# Learned estimates of DFT results for materials that may not exist (not first-principles results)

Compound; Functional; Specific interfacial energy [J m-2]
ZrBi on Si(110), with segregated Mg; ML-r²SCAN; 0.44
Rh₂Si/ZnO(0001); ML-r²SCAN; 1.02
Hf₂Cu/AlGaAs₂(001); ML-r²SCAN; 0.09
WC/GaAs(001); ML-r²SCAN; 2.70
MgB₂/ZnTe(001); ML-r²SCAN; 0.53
TiB on Si(110), with segregated Te; ML-r²SCAN; 1.16
ScRh/GaSb(001); ML-r²SCAN; 0.51
HfC/Ga₂AsSb(001); ML-r²SCAN; 0.95
PtGa₂/AlGaSb₂(110); ML-r²SCAN; 0.57
Sc₅Sn₃/GaAs(001); ML-r²SCAN; -0.70
Ag₃In/AlGaAs₂(110); ML-r²SCAN; 0.75
ZrMo₂/Si(001), with Ge segregated at the interface; ML-r²SCAN; 0.02
YIn/SiGe(001); ML-r²SCAN; -0.27
CoGa/GaAs(110); ML-r²SCAN; 0.99
NbRh₃/F-terminated diamond(110); ML-r²SCAN; -2.39
Hf2Ga on InGaP2(001); ML-r²SCAN; -0.27